Within ML-DFT-r2SCAN, TmNiGa(101) surface (Pnma) is found to have a surface energy of 1.28 J/m². Within ML-DFT-PBEsol, AlTa3O4(10-10) surface (P6_3/mmc) is found to have a surface energy of 1.86 J/m². Na2La4Zn5S3O9(120) surface (Pccm) was studied in ML-DFT-r2SCAN, where its surface energy equals 0.86 J/m². MgNi5MoRh9(100) surface (Cmmm) was studied in ML-DFT-r2SCAN, where its surface energy equals 2.30 J/m². Ta3Tc(210) surface (P4/mmm) was studied in ML-DFT-r2SCAN, where its surface energy equals 3.23 J/m². Within ML-DFT-r2SCAN, CuGaO2(120) surface (Pmn2_1) is found to have a surface energy of 0.89 J/m². Within ML-DFT-r2SCAN, Au2Zn2Al(120) surface (Pmmn) is found to have a surface energy of 0.94 J/m². Within ML-DFT-r2SCAN, the (10-12) surface of ScMg3Al4B16 (P6/mmm) is found to have a surface energy of 2.24 J/m². The (10-10) surface of LaNb3O8 (R32) was studied in ML-DFT-r2SCAN, where its surface energy equals 1.07 J/m². Hg5Mg12SnSe6S12(010) surface (Cm) was studied in ML-r²SCAN+rVV10, where its surface energy equals 0.51 J/m². Na2TaSbMo2O10(100) surface (P2_1/c) was studied in ML-r²SCAN+D4, where its surface energy equals 0.63 J/m². Within ML-r²SCAN+rVV10, GeSiSe4(010) surface (Aea2) is found to have a surface energy of 0.24 J/m². Within ML-r²SCAN+rVV10, the (11-2) surface of BaSnAs2 (C2/c) is found to have a surface energy of 0.58 J/m². The (001) surface of TiCoAl2 (P4/mmm) was studied in ML-DFT-PBEsol, where its surface energy equals 2.19 J/m². Gd3BiO6(1-11) surface (P-1) was studied in ML-DFT-r2SCAN, where its surface energy equals 0.67 J/m². Within ML-r²SCAN+rVV10, Al2Ge2Te5(11-23) surface (P-3m1) is found to have a surface energy of 0.30 J/m². Ni7Ag(110) surface (Fm-3m) was studied in ML-DFT-r2SCAN, where its surface energy equals 2.03 J/m². Sr5Ta2O10(100) surface (P2_1) was studied in ML-DFT-r2SCAN, where its surface energy equals 0.84 J/m². Within ML-DFT-r2SCAN, Na7V8Hg7RhO32(20-3) surface (P-1) is found to have a surface energy of 0.52 J/m². Within ML-r²SCAN+rVV10, Ca3Ni8Hg(10-14) surface (R3m) is found to have a surface energy of 1.53 J/m². Within ML-DFT-r2SCAN, AuNi(110) surface (Pbcm) is found to have a surface energy of 1.25 J/m². Mo13Re2(100) surface (P-1) was studied in ML-DFT-r2SCAN, where its surface energy equals 3.21 J/m². Zn5FeSiO8(110) surface (Immm) was studied in ML-DFT-r2SCAN, where its surface energy equals 0.86 J/m². Within ML-r²SCAN+rVV10, CsCdAlO3(100) surface (C222_1) is found to have a surface energy of 0.93 J/m².